Machine-learning estimates for materials that may not exist (not simulated directly)

When interstitial H (H$_\text{i}$) in In$_{2}$Se$_{2}$S (Cc) is calculated with ML-HSE (remark: further charges may be stable), the transition level above valence band (+1/0) is 1.76 eV.

When MoY$_{2}$C$_{3}$ (10-10) (P6$_{3}$/mmc) is calculated with an ML model of the study of adsorption in HSE06+D4 (starting from r2SCAN's structures), the adsorption energy of H by HSE06+D4 is -1.18 eV.